crystal, space group, functional, total magnetic moment per atom [μB/atom]
AcVZn₂, P2₁/m, ML-r2SCAN, 0.000